* Ti(0001) on Ta2O5(111) (B-type pentoxide structure): ML-r2SCAN+rVV10 with HSE06 band edges barrier height Φ$_{Bn}$ 0.57 eV
* CuAu(101) on YTaO4(−111) (M′-fergusonite structure): ML-r2SCAN+rVV10 with HSE06 band edges barrier height Φ$_{Bn}$ 2.03 eV
* ZnO(11$\bar{2}$0) (wurtzite structure) covered by Na(110): ML-r2SCAN+rVV10 with HSE06 band edges barrier height Φ$_{Bn}$ -0.41 eV
* Ta(110) on MgAl2O4(001) (spinel structure): ML-r2SCAN+rVV10 with HSE06 band edges barrier height Φ$_{Bn}$ 2.70 eV